Calculated results with some random noise added

Within approximate HSE06, S on Si's site next to interstitial Ni in diamond cubic Si [Fd-3m] (remark: S_Si–Ni_i(-1) has rearranged away from the named sites) is found to have a transition level above valence band (0/-1) of 0.32 eV. Within approximate HSE06, O(i) in hexagonal La2O3 [P-3m1] (remark: the host may rearrange around O_i(+2)) is found to have a transition level above valence band (+2/0) of 1.1 eV. The (V(O) + Sc(Hf)) complex in monoclinic HfO2 [P21/c] was studied in approximate HSE06, where its transition level above valence band (+1/0) equals 4.11 eV. The (Ti(Zr) + N(O)) complex in m-ZrO2 was studied in approximate HSE06, where its transition level above valence band (+4/+3) equals 1.55 eV. Within approximate HSE06, the (V(O) + N(O)) complex in α-Al2O3 is found to have a transition level above valence band (0/-1) of 4.68 eV. The (V(Ga) + Cd(Ga)) complex in wurtzite GaN was studied in approximate HSE06 (remark: Cd_Ga–v_Ga(+1) can rearrange into a lower defect; the host may rearrange around Cd_Ga–v_Ga(+1); Cd_Ga–v_Ga(0) can rearrange into a lower defect; the host may rearrange around Cd_Ga–v_Ga(0); Cd_Ga–v_Ga can rearrange into a lower defect), where its transition level above valence band (+1/0) equals 1.09 eV. Within approximate HSE06, the (Y(Ge) + Si(Ge)) complex in alpha-quartz GeO2 (remark: Si_Ge–Y_Ge can rearrange into a lower defect; the host may rearrange around Si_Ge–Y_Ge(+1); the host may rearrange around Si_Ge–Y_Ge(+2)) is found to have a transition level above valence band (+2/+1) of 0.5 eV. Mg(Si) in β-Si3N4 [P63/m] was studied in approximate HSE06, where its transition level above valence band (-1/-2) equals 1.56 eV. The (Ti(Al) + Be(Al)) complex in wurtzite AlN [P63mc] was studied in approximate HSE06, where its transition level above valence band (+1/0) equals 0.71 eV. The (V(Mo) + Nb(Mo)) complex in 2H-MoS2 was studied in approximate HSE06, where its transition level above valence band (0/-1) equals -0.38 eV. The (Y(Hf) + N(O)) complex in ZrHfO4 [Pc] (modeled as an ordered alloy) was studied in approximate HSE06 (remark: the host may rearrange around N_O–Y_Hf(+6); N_O–Y_Hf(+6) may not be converged; the host may rearrange around N_O–Y_Hf(+4); N_O–Y_Hf(+4) may not be converged), where its transition level above valence band (+6/+4) equals 1.21 eV.